ML-evGW0 predicts that TiGe₃O₈ (Immm) has a predicted band gap of 4.36 eV. ML-r2SCAN+U gives YNMO (P2₁/c) (remark: without LO-TO splitting) a highest zone-center phonon frequency of 643 cm-1. ML-DFT (r2SCAN) predicts that LaAg₄Ga (Cmmm) has a bulk modulus of 87 GPa. ML-DFT (r2SCAN) gives the (001) surface of Y₆Bi₆IrO₂₁ (P2₁) an ionization energy of 4.76 eV. ML-DFT (r2SCAN) gives Sr₂Pu₂ThSnO₁₂ (I-4m2) a hole mass of 5.8 m_e. ML-r2SCAN+rVV10 with HSE06 band edges gives monolayer GaSe on PtTe (remark: this method failed a lab check) an electron barrier of 1.36 eV. ML-r2SCAN on a learned potential's paths predicts that Mg vacancy diffusion in magnesium metasilicate (C2/c) (ion charge: 2, path: the easiest) has a migration barrier of 1.39 eV. ML-r2SCAN+rVV10, quasi-harmonic to first order predicts that Bi₂O(AsO₃)(AsO₄) (C2/c) has a mean linear thermal expansion at 300 K by r2SCAN of 11.5 10⁻⁶/K. ML-DFT (r2SCAN) predicts that the (001) surface of Zn₇Sb₂O₁₂ (C2/c) has an ionization energy of 6.48 eV. ML-DFT (r2SCAN) gives InCr₂O₄ (Fd-3m) a formation energy of -2.09 eV/atom. ML-DFT (r2SCAN) gives CuHgGe₃P₅ (C2) an electronic permittivity by r2SCAN of 16.4. an ML model of a learned potential predicts that a-(SiO₂)₀.₆₅(TiO₂)₀.₃₃₅(Y₂O₃)₀.₀₁₅ has a density of 2.69 g/cm³. ML-r2SCAN+rVV10 predicts that amorphous Hf66Si20La14 oxynitride with 42% N (remark: a learned potential made the glass) has a Young's modulus of 137 GPa. ML-DFT (r2SCAN) predicts that the Pd–Cu antisite pair in Pd₂Cu₅Al (Cmmm) (charge: 0) has an energy to exchange two nearby atoms of 0.29 eV. ML-r2SCAN+rVV10 gives amorphous Hf47Zr45Ta8 oxide (remark: a learned potential made the glass) a formation energy of -3.64 eV/atom. ML-DFT (r2SCAN) gives YAl₄₄Si₁₅ (P4/m) a predicted band gap of 0.00 eV.